crystal & symmetry & case & method & remark & result \\
\hline
tetragonal Mg$_{2}$GeSiN$_{4}$ & I-42m & - & ML-HSE06 & - & estimated VBM–CBM gap 3.83 eV \\
Mg3Zn4Ga & C2/c & - & ML-r2SCAN & - & estimated VBM–CBM gap 0.00 eV \\
cubic Mg$_{4}$Te$_{3}$Se & Pm-3m & V$_{Se}$, in the growth that favours it most & ML-r²SCAN+rVV10 with HSE06 band edges & further charges may be stable & defect formation energy with E$_{F}$ halfway between the VBM and CBM 0.22 eV \\
trigonal Y$_{3}$AlSi$_{2}$ & P3 & interstitial Si (Si$_{i}$) diffusion, path: the easiest & ML-r²SCAN on a learned potential's paths & - & E$_{m}$ 1.09 eV \\
a-SiO$_{2}$/IrCu interface & - & - & ML-r2SCAN & a learned potential made the glass; this method failed a lab check & metal gate effective work function 4.27 eV \\
glassy Hf$_{0.81}$Zr$_{0.19}$O$_{1.58}$N$_{0.28}$ & - & - & ML-r2SCAN & a learned potential made the glass & static relative permittivity 22.2 \\
triclinic Bi$_{2}$N$_{2}$Se$_{3}$ & P-1 & - & ML-r²SCAN, quasi-harmonic to first order & - & r2SCAN-calculated average linear thermal expansivity at T = 300 K 21.2 ppm/K \\
monoclinic Ge$_{3}$WO$_{6}$ & C2/c & W$_{Ge}$ & ML-r²SCAN with HSE06 band edges & further charges may be stable & E(0/+) - E$_{VBM}$ 2.00 eV \\